Surrogate-model predictions

At the ML-r2SCAN+rVV10 level, Pmmn CuTe(001) on Im-3m Nb(111) shows an ideal work of separation of 2.48 J/m2.
According to ML-r2SCAN+rVV10, a film of Pt2Si (101) on SrTiO3 (110) (remark: this method failed a lab check: work of separation) has an ideal work of separation of 1 J/m2.
According to ML-r2SCAN+rVV10, a film of TaP (103) on TlBiS2 (10-11) (remark: this method failed a lab check: work of separation) has an ideal work of separation of 0.69 J/m2.
At the ML-r2SCAN+rVV10 level, Ag (001) on top of YAlO3 (100) (orthorhombic perovskite type) (remark: this method failed a lab check: a work of adhesion's change between two substrates) shows an ideal work of separation of 0.93 J/m2.
According to ML-r2SCAN+rVV10, Fm-3m Pt(110) on I4/mmm TiAl3(112) has an ideal work of separation of 4.83 J/m2.
According to ML-r2SCAN+rVV10, I41/amd MoB(001) on P63/mmc Dy(0001) has an ideal work of separation of 3.72 J/m2.
At the ML-r2SCAN+rVV10 level, a film of Ir2P (110) on IrO2 (100) shows an ideal work of separation of 2.52 J/m2.
According to ML-r2SCAN+rVV10, AgMg (110) on top of N-terminated MoN (11−20) (δ-MoN type) (remark: this method has passed no lab check, and failed one on pairs that react) has an ideal work of separation of 1.57 J/m2.
According to ML-r2SCAN+rVV10, a film of LaGa2 (0001) on MgH2 (100) (remark: this method failed a lab check: work of separation) has an ideal work of separation of 1.04 J/m2.
At the ML-r2SCAN+rVV10 level, a film of Nb5Si3 (101) on Pd3Sn (111) shows an ideal work of separation of 3.31 J/m2.
According to ML-r2SCAN+rVV10, CuAu (101) on top of MoC (10−11) (tungsten carbide type) (remark: this method has passed no lab check, and failed one on pairs that react) has an ideal work of separation of 2.84 J/m2.
According to ML-r2SCAN+rVV10, a film of cubic LaAlO3 (110) on RbI (100) has an ideal work of separation of 0.33 J/m2.
According to ML-r2SCAN+rVV10, a film of Mo3B2 (100) on LiC (101) (remark: this method failed a lab check: work of separation) has an ideal work of separation of 1.92 J/m2.
At the ML-r2SCAN+rVV10 level, Pm-3m LaZn(110) on I-42d CuAlS2(110) (remark: this method failed a lab check: work of separation) shows an ideal work of separation of 1.72 J/m2.
According to ML-r2SCAN+rVV10, I4/mcm Zr2Ni(110) on Fd-3m YRh2(111) has an ideal work of separation of 4.62 J/m2.
According to ML-r2SCAN+rVV10, Fm-3m CaTe(100) on P-3m1 SrZn2P2(10-11) has an ideal work of separation of 0.4 J/m2.